These calculated values have been blurred a little, so none is exact.

For a system consisting of the Al0.5Ga0.5As/GaAs(001) interface, the approximate HSE06 hybrid DFT valence-band edge of Al0.5Ga0.5As above that of GaAs is about -0.31 eV.
Density functional theory with approximate HSE06 hybrid DFT puts the valence-band edge of Si0.5Ge0.5 above that of Si for the interface between the Si0.5Ge0.5 film and the Si(111) substrate (remark: the alloy is an ordered stand-in) at 0.37 eV.
According to approximate HSE06 hybrid DFT, the valence-band edge of In0.5Ga0.5P above that of GaAs for the In0.5Ga0.5P/GaAs(001) interface equals -0.26 eV.
With approximate r2SCAN meta-GGA, the valence-band edge of Si0.75Ge0.25 above that of Si for the interface between the Si0.75Ge0.25 film and the Si(001) substrate (remark: the alloy is an ordered stand-in) is about 0.2 eV.
Approximate HSE06 hybrid DFT | the Al0.5Ga0.5As/GaAs(001) interface | valence-band edge of Al0.5Ga0.5As above that of GaAs | about -0.21 eV
Note that the approximate r2SCAN meta-GGA valence-band edge of Si0.75Ge0.25 above that of Si for the interface between the Si0.75Ge0.25 film and the Si(001) substrate (remark: the alloy is an ordered stand-in) is about 0.01 eV.
Method: approximate r2SCAN meta-GGA; property: valence-band edge of Si above that of Si0.75Ge0.25; structure: the interface of Si on Si0.75Ge0.25(001) (remark: the alloy is an ordered stand-in); value: -0.01 eV.
The entry for the interface of Al0.25Ga0.75As on GaAs(001) records the approximate r2SCAN meta-GGA valence-band edge of Al0.25Ga0.75As above that of GaAs as about 0.07 eV.
